Surrogate-model predictions

1. Ta2B(001) [I4/mcm] covered by ZrGe(110) [Pnma]: ML-estimated r2SCAN+rVV10 ideal work of separation (W_sep) 3.26 J m⁻²
2. Cu(111) [Fm-3m] covered by Fe4N(111) [Pm-3m]: ML-estimated r2SCAN+rVV10 ideal work of separation (W_sep) 3.61 J m⁻²
3. Pnma BiCuS2(100) on R-3m GaGeTe(0001): ML-estimated r2SCAN+rVV10 ideal work of separation (W_sep) 0.32 J m⁻²
4. film of Sr(001) on Nb2O5(100): ML-estimated r2SCAN+rVV10 (remark: this method failed a lab check: a work of adhesion's change between two substrates) separation work 1.86 J m⁻²
5. K2PtCl6(111) [Fm-3m] covered by CoGa(111) [Pm-3m]: ML-estimated r2SCAN+rVV10 (remark: this method failed a lab check: work of separation) ideal work of separation (W_sep) 1.4 J m⁻²
6. InPS4(100) [I-4] covered by TiIr3(111) [Pm-3m]: ML-estimated r2SCAN+rVV10 (remark: this method failed a lab check: work of separation) ideal work of separation (W_sep) 1.9 J m⁻²
7. PtCoO2(0001) [R-3m] covered by Ti3AlC(100) [Pm-3m]: ML-estimated r2SCAN+rVV10 ideal work of separation (W_sep) 6.38 J m⁻²
8. I4/mmm TiH2(101) on Pm-3m YbIn(100): ML-estimated r2SCAN+rVV10 ideal work of separation (W_sep) 1.77 J m⁻²
9. Pm-3m Pd3Sn(110) on R-3m SmSI(0001): ML-estimated r2SCAN+rVV10 (remark: this method failed a lab check: work of separation) ideal work of separation (W_sep) 0.7 J m⁻²
10. ScAuSn(110) [F-43m] covered by TiO2(110) [P42/mnm]: ML-estimated r2SCAN+rVV10 ideal work of separation (W_sep) 1.73 J m⁻²
11. AgLaOS(001) [P4/nmm] covered by Ca3WO6(10-1) [P21/c]: ML-estimated r2SCAN+rVV10 ideal work of separation (W_sep) 0.75 J m⁻²
12. Fm-3m TaN(100) on P42/mmc PtS(101): ML-estimated r2SCAN+rVV10 (remark: this method failed a lab check: work of separation) ideal work of separation (W_sep) 2.23 J m⁻²
13. RbTbS2(10-14) [R-3m] covered by GaSb(110) [F-43m]: ML-estimated r2SCAN+rVV10 ideal work of separation (W_sep) 0.42 J m⁻²
14. Zr2Ni(101) [I4/mcm] covered by MoGe2(001) [Pnma]: ML-estimated r2SCAN+rVV10 ideal work of separation (W_sep) 3.96 J m⁻²
15. Imma Zn2SnO4(010) [spinel (110)] on Pmmn CrSBr(001): ML-estimated r2SCAN+rVV10 ideal work of separation (W_sep) 0.33 J m⁻²
16. ZrB2(0001) [P6/mmm] covered by TaTe2(20-1) [C2/m]: ML-estimated r2SCAN+rVV10 ideal work of separation (W_sep) 2.13 J m⁻²
17. P-3m1 HfTe2(0001) on P63/mmc Pt2B(10-10): ML-estimated r2SCAN+rVV10 ideal work of separation (W_sep) 0.88 J m⁻²
18. Ir2Si(010) [Pnma] covered by Ta2AlC(0001) [P63/mmc]: ML-estimated r2SCAN+rVV10 ideal work of separation (W_sep) 6.06 J m⁻²
19. InGaP2(100) [P-4m2] [zincblende (110)] covered by Pb(110) [Fm-3m]: ML-estimated r2SCAN+rVV10 (remark: this method failed a lab check: work of separation) ideal work of separation (W_sep) 0.81 J m⁻²
20. CuAl(001) [C2/m] covered by Ti3AlN(110) [Pm-3m]: ML-estimated r2SCAN+rVV10 ideal work of separation (W_sep) 3.95 J m⁻²
21. NiGe(011) [Pnma] covered by Zr3AlN(021) [Cmcm]: ML-estimated r2SCAN+rVV10 ideal work of separation (W_sep) 3.66 J m⁻²
22. LaOCl(001) [P4/nmm] covered by ZrRh3(100) [Pm-3m]: ML-estimated r2SCAN+rVV10 (remark: this method failed a lab check: work of separation) ideal work of separation (W_sep) 0.96 J m⁻²
23. Ti2GaC(0001) [P63/mmc] covered by NbN(100) [Fm-3m]: ML-estimated r2SCAN+rVV10 ideal work of separation (W_sep) 3.73 J m⁻²
24. Fm-3m Co2MnGa(100) on Pm-3m Ti3AlN(100): ML-estimated r2SCAN+rVV10 ideal work of separation (W_sep) 5.27 J m⁻²
25. TmIn3(100) [Pm-3m] covered by TaAs(103) [I41md]: ML-estimated r2SCAN+rVV10 ideal work of separation (W_sep) 1.8 J m⁻²
26. film of Y(0001) on S-terminated Ti2SC(0001): ML-estimated r2SCAN+rVV10 (remark: this method has passed no lab check, and failed one on pairs that react) separation work 3.51 J m⁻²
27. film of Al(001) on TaN-terminated tungsten carbide-structured TaN(10−11): ML-estimated r2SCAN+rVV10 (remark: this method has passed no lab check, and failed one on pairs that react) separation work 3.03 J m⁻²
28. CoSn(0001) [P6/mmm] covered by In(101) [I4/mmm]: ML-estimated r2SCAN+rVV10 ideal work of separation (W_sep) 2.67 J m⁻²
29. I4/mmm NbGa3(001) on P-4m2 Ga2AsP(112) [zincblende (110)]: ML-estimated r2SCAN+rVV10 (remark: this method failed a lab check: work of separation) ideal work of separation (W_sep) 1.68 J m⁻²
30. RbO(011) [Immm] covered by Ir(100) [Fm-3m]: ML-estimated r2SCAN+rVV10 (remark: this method failed a lab check: work of separation) ideal work of separation (W_sep) 0.72 J m⁻²
31. CoGa(110) [Pm-3m] covered by Pb(100) [Fm-3m]: ML-estimated r2SCAN+rVV10 ideal work of separation (W_sep) 1.57 J m⁻²
32. Fm-3m Be2C(111) on Immm Rb2PtS2(001): ML-estimated r2SCAN+rVV10 ideal work of separation (W_sep) 0.26 J m⁻²